# Predictions of a model fitted to DFT for materials that may not exist (not calculations)

Calculations on tetragonal Ga2GeMoO8 (I-4) with ML-DFT (r2SCAN) yield a formation energy of -1.93 eV per atom.
With ML-HSE06 + spin-orbit coupling, we obtain for InAs0.1875P0.8125/ZnSe0.5Te0.5 (substrate: In0.375Al0.625As(001)) (remark: this method failed a lab check) a hole barrier from the first layer into the second of 0.04 eV.
Calculations on amorphous K46Ni40B14 oxynitride with 23% N with ML-DFT (r2SCAN) (remark: a learned potential made the glass) yield a static dielectric constant of 9.7.
With ML-r²SCAN+rVV10, we obtain for the orthorhombic AuSn4(001)/hexagonal Dy(0001) interface (remark: this method failed a lab check) a work of separation of 2.55 J/m².